Estimated by a model fitted to DFT

## tetragonal SrTiO3 (space group I4/mcm), Nb on Sr's site next to Si on O's site
estimated HSE06 results
binding energy of the neutral pair: 1.77 eV

## diamond, Ag on C's site next to a vacancy of C
ML-predicted HSE06 results
energy released by the reaction Ag_C(-1) + v_C(0) → Ag_C–v_C(-1): 9.58 eV

## bixbyite In2O3 (space group Ia-3), nearest-neighbor pair of a P atom occupying an In site and As replacing an O atom
estimated HSE06 results
energy released by the reaction As_O(+1) + P_In(+2) → As_O–P_In(+3): 1.07 eV

## 3C-SiC, nearest-neighbor pair of a Na_i interstitial and O on the Si site
ML-estimated HSE06 results
association energy for O_Si(0) + Na_i(+1) → O_Si–Na_i(+1): 1.11 eV

## h-BN (space group P63/mmc), N_B-Sr_B pair
surrogate HSE06 results
neutral complex dissociation energy: 2.67 eV

## α-Al2O3, Sn substituting for Al in the first coordination shell of interstitial H
estimated HSE06 results
reaction energy gain for Sn_Al(+1) + H_i(-1) → Sn_Al–H_i(0): 1.74 eV

## HfO2 (space group Pca21), complex of N on the O site and a Hf_i interstitial
surrogate HSE06 results
binding energy (positive if they attract) (N_O(-1) + Hf_i(-1) → N_O–Hf_i(-2)): 0.25 eV

## SiGe, ordered as zinc blende (the real alloy is random), Be on Ge's site next to I on Ge's site
ML-HSE06 results
stabilization energy of the pair in Be_Ge(-2) + I_Ge(+2) → Be_Ge–I_Ge(0): 1.18 eV